Surrogate-model predictions

Crystal; Theory; Remark; Work of separation [J/m2]
P42/ncm AuI(001) on P-62m SrAs(10-10); estimated r2SCAN+rVV10; -; 0.6
I4/mmm Sr4P2O(001) on F-43m AgI(100); estimated r2SCAN+rVV10; -; 0.9
film of SnO₂(110) on Rb₂O(110); estimated r2SCAN+rVV10; -; 1.7
film of InTe(110) on Cu₂CdGeTe₄(110); estimated r2SCAN+rVV10; this method failed a lab check: work of separation; 0.6
film of In(101) on VTc(110); estimated r2SCAN+rVV10; -; 3
film of LaSF(001) on Ba₂MgWO₆(100); estimated r2SCAN+rVV10; -; 1
P-421c Pd4S(100) on Fm-3m NiSi2(110); estimated r2SCAN+rVV10; -; 3.5
I4/mmm VNi3(112) on Pnma SrCO3(100); estimated r2SCAN+rVV10; this method failed a lab check: work of separation; 1
Au(001) on CaF2(110) (fluorite structure); estimated r2SCAN+rVV10; this method failed a lab check: a work of adhesion's change between two substrates; 0.5
film of ThIr₅(10-10) on InPO₄(010); estimated r2SCAN+rVV10; this method failed a lab check: work of separation; 2.4
film of Mg(10-11) on MgCu₂(111); estimated r2SCAN+rVV10; -; 2.4
film of IrGe(001) on Na₂PtO₂(011); estimated r2SCAN+rVV10; this method failed a lab check: work of separation; 1
film of TaB₂(10-11) on WSi₂(001); estimated r2SCAN+rVV10; -; 2.7
film of V₃Sn(111) on Os(0001); estimated r2SCAN+rVV10; -; 5.7
P42/mnm RuO2(110) on F-43m ZnTe(110); estimated r2SCAN+rVV10; this method failed a lab check: work of separation; 0.7
film of Ti₃AlN(110) on CuAlTe₂(110); estimated r2SCAN+rVV10; this method failed a lab check: work of separation; 2.7
film of PrN(100) on CoO(100); estimated r2SCAN+rVV10; -; 1.1
Sr(111)/Mo-ended MoB₂(0001) (rhombohedral MoB₂ structure); estimated r2SCAN+rVV10; this method has passed no lab check, and failed one on pairs that react; 2.1
film of Nb₃Au(100) on BaAg₅(11-21); estimated r2SCAN+rVV10; -; 2.7
Fm-3m Li2Te(111) on P-3m1 Pr2O2Se(01-11); estimated r2SCAN+rVV10; -; 0.6
film of NdSb(100) on Ho₂O₃(100); estimated r2SCAN+rVV10; this method failed a lab check: work of separation; 1.1
film of HfMo₂(100) on WS₂(0001); estimated r2SCAN+rVV10; this method failed a lab check: work of separation; 1.5
film of Sr₂TiO₄(001) on Sr₂Nb₂O₇(010); estimated r2SCAN+rVV10; -; 1.1
Pm-3m ZrRh3(110) on Fm-3m LiF(100); estimated r2SCAN+rVV10; this method failed a lab check: work of separation; 0.9